# Output of a DFT surrogate for real and hypothetical materials (not simulated directly)

- monolayer GaTe on TiS2: ML-r²SCAN+rVV10 with HSE06 band edges (remark: this method failed a lab check) barrier height Φ_Bn 1.81 eV
- aluminum containing dissolved chlorine at 900 kelvin: ML-r2SCAN free energy of grain boundary segregation -1.38 eV
- HfGeTe4(010) grown on SrHBr(001): ML-r²SCAN+rVV10 with HSE06 band edges valence-band offset (film minus the substrate) 2.19 eV
- ZnV2O6 (C2/c): ML-GW (G₀W₀@r²SCAN) predicted VBM–CBM gap 4.61 eV
- titanium hafnium lanthanum oxide glass (Hf/(Ti+Hf+La) = 0.21, La/(Ti+Hf+La) = 0.09): ML-r²SCAN+rVV10 (remark: a learned potential made the glass) formation energy -3.46 eV/atom
- La6NiO12 (R-3, rhombohedral): ML-r²SCAN and HSE06 total (electronic + ionic) dielectric constant 23.8
- Li8GaBi4Sb3S16 (Pmn2_1, orthorhombic), (110) surface: ML-r2SCAN VBM depth below vacuum 5.57 eV
- KYS2(10-14)/Ba2OTe(001) stack: ML-r²SCAN+rVV10 (remark: this method failed a lab check) interface separation energy 0.49 J/m²